ML-DFT-PBEsol gives Na3SnBi2 (Fmm2) a resistivity at 300 K of 43.8 μΩ cm.

ML-DFT-r2SCAN predicts that Zr$_6$ReN$_4$ (I4/mmm, tetragonal) has a resistivity at 300 K of 30.1 μΩ cm.